Crystal & Symmetry & Case & Theory & Remark & Result \\
\hline
ZnCa2P2 & Cmc2_1, No. 36 & - & ML-HSE06 & - & optical permittivity ε_opt 8.0 \\
C7HClKNO4 & P2_1/c, No. 14 & F_O & ML-HSE06 & further charges may be stable & (1+/0) donor level above the valence band 1.10 eV \\